| formula | symmetry | case | functional | remark | transition level above valence band (+1/0) [eV] |
|---|---|---|---|---|---|
| Sr2CaO3 | P-3m1 | point defect Ba(Sr) | ML-HSE06 hybrid DFT | further charges may be stable | 0.4 |